Approximate values: calculated results with some random noise added.

The predicted valence offset (film less substrate) for tetragonal BaTiO3(100) grown on orthorhombic PtGeSe(100), using approximate r²SCAN+rVV10 with HSE06 band edges, is about -0.92 eV.
Entry for rhombohedral IrF3(01-12) grown on cubic GaP(110): approximate r²SCAN+rVV10 with HSE06 band edges valence offset (film less substrate) = -0.6 eV.
In the case of tetragonal MgF2(100) grown on hexagonal MoTe2(0001), the valence offset (film less substrate) from approximate r²SCAN+rVV10 with HSE06 band edges is -6.31 eV.
System: trigonal La2O2S(0001) grown on orthorhombic Si2N2O(110); functional: approximate r²SCAN+rVV10 with HSE06 band edges; valence offset (film less substrate): about 0.3 eV.
Turning to P63/mmc BN(0001) on P4/nmm CaHI(001), the approximate r²SCAN+rVV10 with HSE06 band edges valence offset (film less substrate) amounts to -0.11 eV.
The approximate r²SCAN+rVV10 with HSE06 band edges prediction for the valence offset (film less substrate) of pyrite-type PtAs2(100) grown on cubic BaZrO3(100) is about 3.2 eV.
For hexagonal BN(0001) grown on orthorhombic RuP2(010), the approximate r²SCAN+rVV10 with HSE06 band edges valence offset (film less substrate) is about -0.6 eV.
The value we adopt for the approximate r²SCAN+rVV10 with HSE06 band edges valence offset (film less substrate) of rhombohedral RbSmO2(0001) grown on cubic ZrO2(111) (remark: 4f levels left out) is about 4.21 eV.
The approximate r²SCAN+rVV10 with HSE06 band edges result for the valence offset (film less substrate) of rhombohedral MoS2(0001) grown on cubic MgAl2O4(111) is 0.57 eV.
For a system consisting of cubic CdSe(110) grown on orthorhombic BaNb2O6(010), the approximate r²SCAN+rVV10 with HSE06 band edges valence offset (film less substrate) is about 2.6 eV.
For F-43m ScPdSb(110) on F-43m InAs(110), the approximate r²SCAN+rVV10 with HSE06 band edges valence offset (film less substrate) is 0.96 eV.
